formula; space group; method; splitting between the lowest and second-lowest conduction bands [eV]
Al3Tl3Bi2As2O12; Fd-3m; ML-r²SCAN; 0.1
KAl(CO3)2; R-3; ML-r²SCAN; 0.6
Ca2ScVO6 (calcium scandium vanadium oxide); Fm-3m; ML-r²SCAN; 0.1
Y2UO6 (yttrium uranium oxide); P42/mnm; ML-r²SCAN; 0.0
Y2Hf3ScC6N15; P-1; ML-r2SCAN+rVV10; 0.2
Sr-In-Bi compound SrInBi; P3m1; ML-r2SCAN+rVV10; 0.7
RbBi2Mo2NO12; P-3m1; ML-r²SCAN; 0.0
SrZr2F10 (strontium zirconium fluoride); C2/c; ML-r²SCAN; 0.0
Na3Y2BiSe6 (sodium yttrium bismuth selenide); C2/m; ML-r2SCAN+rVV10; 0.2
Ca2BrF2; P-1; ML-r2SCAN+rVV10; 0.7
Ba2GeSb2; P21/c; ML-r²SCAN; 0.1
ordered Cs0.5Li1.5S; P-3m1; ML-r2SCAN+rVV10; 1.1
sodium hexanitritoiridate(III) (Na3Ir(NO2)6); R-3m; ML-r²SCAN; 0.0
Ra4Hf3SbPO7; P-1; ML-r2SCAN+rVV10; 0.2
BaHfSeS2; P4/mmm; ML-r2SCAN+rVV10; 0.0
ScHfTaO6; P42nm; ML-r²SCAN; 0.1
Cs2TiTe2Ir2Se2; P-1; ML-r2SCAN+rVV10; 0.3
KSrCaTlV2S8; P21/m; ML-r2SCAN+rVV10; 0.0
Sr2GaAsSe5; I4/m; ML-r2SCAN+rVV10; 0.6
K2Sn2GeS4; P2/c; ML-r²SCAN; 0.2
ErScRh2O6 (erbium scandium rhodium oxide); Pca21; ML-r²SCAN; 0.0
dysprosium hexacyanocobaltate(III) (DyCo(CN)6); Pnma; ML-r²SCAN; 0.0
CaPb2O4; Imma; ML-r²SCAN; 0.4
Ba2Tl2B3Te3Br3F10; C2/c; ML-r2SCAN+rVV10; 0.1